compound	symmetry	functional	minimum direct energy gap less the fundamental gap with the dielectric-dependent hybrid DD-r²SCANH [eV]
C$_{15}$H$_{14}$INO	P2$_{1}$	ML-DD-r²SCANH with spin-orbit coupling	0.037